Estimated by a model fitted to DFT

- hexagonal VB₂(10-11) covered by cubic HoTl(111): ML-estimated r2SCAN+rVV10 ideal work of separation 2.5 J/m²